Estimated by a model fitted to DFT

* Pnma IrSi(010) on Fm-3m Rh(111): surrogate r2SCAN+rVV10 work of interfacial separation 4.32 J/m^2
* P6/mmm YbSi2(10-11) on Pcca BiGaO3(001): surrogate r2SCAN+rVV10 (remark: this method failed a lab check: work of separation) work of interfacial separation 1.14 J/m^2